Estimates, from a fitted model

Columns: ML-estimated refractive index; ML-estimated formation enthalpy [eV/at.]
Ce₂Fe₂O₃S₂: 2.55 -2.39
CsBZrO4: 1.82 -3.10
Li₂S₀.₉Se₀.₁O₄: 1.48 -2.07
Mg4Ni3O7: 1.96 -2.30
F₁₅H₂₄Hg₃LaN₆: 1.52 -1.28
F₂O: 1.53 -0.01
Ce₂GeO₄Te: 2.27 -2.89
Ag₃Br₅Zn: 1.92 -0.70
La₄O₆S₆Sn₃: 2.46 -2.33
Y2Se3: 2.62 -2.14
HfO₁₃Si₃Sr₃Tc: 1.78 -3.16
Ag2SnHCl7: 1.77 -0.86
As₂BeSn: 3.55 -0.19
K2CsCrF6: 1.44 -3.11
Pb0.591Cd0.277Sr0.0924Ba0.0396F2: 1.71 -2.59
AlBeGeHS₅: 2.20 -0.82
Ag0.8Na0.2NiAsO4: 1.92 -1.30
Ca2BClSe3: 2.11 -1.56
Au₄Ge₃O₁₂: 2.10 -0.89
BrH₄NO₄: 1.60 -0.30
Cs₂H₁₂N₆Sn: 1.70 -0.30
HNO2: 1.55 -0.35
TlCl₀.₉₇Br₀.₀₃: 2.23 -1.06
AlF₁₈Fe₃K₆: 1.46 -3.03
LiIn0.99Ag0.01S2: 2.16 -1.09
Nb₂S₈Sr₃: 2.77 -1.67
NdO₆Rh₃ [Cmmm]: 2.93 -1.68
Tl3AsO4: 2.08 -1.15
FLa₂LuO₄: 1.95 -3.95
MoCl6: 2.27 -0.88
NdO₃Pr: 2.13 -3.73